Surrogate-model predictions

| Crystal | Method | Remark | Separation work [J m-2] |
|---|---|---|---|
| platinum(100) (Fm3̄m) with a tantalum nitride (112̄0) (P6̄2m) overlayer | ML-predicted r²SCAN+rVV10 | - | 2.6 |
| barium aluminate (0001) (P6₃22) with a gallium antimonide (111)A (F4̄3m) overlayer | ML-predicted r²SCAN+rVV10 | - | 0.9 |
| P4/nmm CuMnAs(100) on I41/amd YVO4(100) | ML-predicted r²SCAN+rVV10 | this method failed a lab check: work of separation | 0.9 |
| tungsten(110) (Im3̄m) with a BaAg₅(0001) (P6/mmm) overlayer | ML-predicted r²SCAN+rVV10 | - | 2.9 |
| lanthanum monotelluride (100) (Fm3̄m) with a LiTl(100) (Pm3̄m) overlayer | ML-predicted r²SCAN+rVV10 | - | 0.9 |
| terbium monotelluride (100) (Fm3̄m) with an AuSn(0001) (P6₃/mmc) overlayer | ML-predicted r²SCAN+rVV10 | - | 1.5 |
| zirconium dihydride (101) (I4/mmm) with a niobium diarsenide (001) (C2/m) overlayer | ML-predicted r²SCAN+rVV10 | - | 2.3 |
| gallium(III) selenide (010) (Cc) with a dirhodium phosphide (111) (Fm3̄m) overlayer | ML-predicted r²SCAN+rVV10 | this method failed a lab check: work of separation | 1.2 |